Surrogate-model predictions

We ran surrogate HSE06 on the Ag-Ru pair (Ag_Ge–Ru_Ge) in diamond-cubic Ge (space group Fd-3m) and found that its binding energy (positive means attraction) for EF at the CBM is 1.22 eV.
We ran ML-estimated HSE06 on Nb on Hf's site next to Ti on Hf's site in monoclinic HfO2 (space group P21/c) and found that its binding energy (positive means attraction) for Nb_Hf (q = +1) + Ti_Hf (q = -1) → (Nb_Hf–Ti_Hf) (q = 0) is 0.34 eV.
When the Hf-Cr pair (Hf_Ga–Cr_i) in wurtzite GaN (space group P6_3mc) is calculated with ML-HSE06, the binding energy (positive means attraction) for Hf_Ga (q = +1) + Cr_i (q = 0) → (Hf_Ga–Cr_i) (q = +1) is 0.43 eV.
When the Te-Ti pair (Te_O–Ti_Al) in α-Al2O3 is calculated with ML-estimated HSE06, the binding energy (positive means attraction) for Te_O (q = 0) + Ti_Al (q = +1) → (Te_O–Ti_Al) (q = +1) is 0.73 eV.
We ran ML-HSE06 on the C-Lu pair (C_Al–Lu_Al) in wurtzite AlN (space group P6_3mc) and found that its binding energy (positive means attraction) for EF at the VBM is 0.62 eV.
We ran ML-estimated HSE06 on the F-Cu pair (F_O–Cu_i) in α-quartz SiO2 and found that its binding energy (positive means attraction) for neutral defects is 4.15 eV.
When B on Si's site next to S on Si's site in 4H-SiC (space group P63mc) is calculated with surrogate HSE06, the binding energy (positive means attraction) for EF at midgap is 1.12 eV.
We ran ML-estimated HSE06 on N on Se's site next to Zr on Zn's site in zinc-blende ZnSe (space group F-43m) and found that its binding energy (positive means attraction) for EF at the CBM is 0.3 eV.
We ran estimated HSE06 on the Cl-H pair (Cl_i–H_i) in diamond cubic Si and found that its binding energy (positive means attraction) for Cl_i (q = +1) + H_i (q = -1) → (Cl_i–H_i) (q = 0) is 1.72 eV.
We ran estimated HSE06 on the Si-W pair (Si_As–W_Ga) in cubic GaAs and found that its binding energy (positive means attraction) for Si_As (q = -1) + W_Ga (q = +3) → (Si_As–W_Ga) (q = +2) is 1.17 eV.